# Surrogate-model predictions for materials that may not exist (not first-principles results)

Formula & Functional & Remark & Static dielectric constant \\
\hline
amorphous Ge39S51Te10 & ML-DFT-r2SCAN & a learned potential made the glass & 11.0 \\
amorphous Hf0.47Al0.39Y0.14O1.219N0.344 & ML-DFT-r2SCAN & a learned potential made the glass & 16.7 \\
amorphous Fe76Ca24 oxynitride with 42% N & ML-DFT-r2SCAN & a learned potential made the glass & 15.7 \\
amorphous Zr0.67Sr0.29Al0.04O1.293N0.265 & ML-DFT-r2SCAN & a learned potential made the glass & 19.8 \\
amorphous Ge24Sb20Se56 & ML-DFT-r2SCAN & a learned potential made the glass & 19.3 \\
amorphous 35.8Ta2O5·54ZnO·10.2Y2O3 & ML-DFT-r2SCAN & a learned potential made the glass & 18.0 \\
amorphous Zr0.69Al0.31O1.388N0.305 & ML-DFT-r2SCAN & a learned potential made the glass & 21.1 \\
amorphous Ge8P31Se61 & ML-DFT-r2SCAN & a learned potential made the glass & 9.5 \\
amorphous Zn7Ge33Si15Te45 & ML-DFT-r2SCAN & a learned potential made the glass & 20.1 \\
amorphous Hf46Si32Y22 oxide & ML-DFT-r2SCAN & a learned potential made the glass & 13.1 \\
amorphous 83.5Al2O3·16.5TiO2 & ML-DFT-r2SCAN & a learned potential made the glass & 9.7 \\
amorphous 73HfO2·27SiO2 & ML-DFT-r2SCAN & a learned potential made the glass & 13.6 \\
amorphous 93.6SiO2·6.4Sc2O3 & ML-DFT-r2SCAN & a learned potential made the glass & 4.61 \\
amorphous Si39B39N22 (mass density 3.254 g cm⁻³) & ML-DFT-r2SCAN & a learned potential made the glass & 17.4 \\
amorphous 64.9SnO2·20.9Al2O3·14.2In2O3 & ML-DFT-r2SCAN & a learned potential made the glass & 13.3 \\
amorphous 91SiO2·9TeO2 & ML-DFT-r2SCAN & a learned potential made the glass & 4.31 \\